Estimated by a model fitted to DFT

With ML-estimated r2SCAN+rVV10, we obtain for the BaTe3(100) [P-42_1m]/Ba4As2O(101) [I4/mmm] interface a work per unit area to separate the interface into two free surfaces of 0.92 J m-2.

Calculations on the BaO(001)/K(110) interface with ML-estimated r2SCAN+rVV10 (remark: this method failed a lab check: a work of adhesion's change between two substrates) yield a reversible work per unit area to separate the interface into two free surfaces of 0.24 J m-2.